# Values estimated by a neural network for known or invented materials (not first-principles results)

We ran ML-r²SCAN+rVV10 on amorphous B43Lu25Ta17Zr15 oxide (remark: a learned potential made the glass) and found that its mass density (ρ) is 5.81 g/cc.
We ran ML-r²SCAN on amorphous Ni0.76Zn0.24 (remark: a learned potential made the glass) and found that its mass density (ρ) is 8.80 g/cc.
When amorphous Se0.34Sb0.29As0.26Ge0.11 is calculated with ML-r²SCAN+rVV10 (remark: a learned potential made the glass), the mass density (ρ) is 5.15 g/cc.
When amorphous Ni0.7Si0.28W0.02 is calculated with ML-r²SCAN (remark: a learned potential made the glass), the mass density (ρ) is 7.96 g/cc.
When amorphous Te0.67S0.24Mg0.09 is calculated with ML-r²SCAN+rVV10 (remark: a learned potential made the glass), the mass density (ρ) is 4.96 g/cc.
We ran ML-r²SCAN on amorphous Fe0.49Hf0.4W0.11 (remark: a learned potential made the glass) and found that its mass density (ρ) is 12.56 g/cc.
When amorphous Si56La22Ti13Nb9 oxide is calculated with ML-r²SCAN+rVV10 (remark: a learned potential made the glass), the mass density (ρ) is 3.72 g/cc.
When amorphous Zn0.68Al0.32O1.16 is calculated with ML-r²SCAN+rVV10 (remark: a learned potential made the glass), the mass density (ρ) is 4.59 g/cc.